Task: estimate the ML-r²SCAN result for PdAl5 in Cmmm, #65.
Answer: Im ε_inter at ħω = 0.75 eV 85

Q: What does ML-r²SCAN give for Y8P4Te3 in C2/m?
A: The Im ε_inter at ħω = 0.75 eV is 17.8.